Values estimated by a neural network for materials that may not exist

Crystal & Theory & Remark & Static relative permittivity \\
\hline
amorphous Ti67Hf33 oxide & ML-r2SCAN meta-GGA & a learned potential made the glass & 26 \\
a-Se0.41Na0.34Sb0.25 & ML-r2SCAN meta-GGA & a learned potential made the glass & 19 \\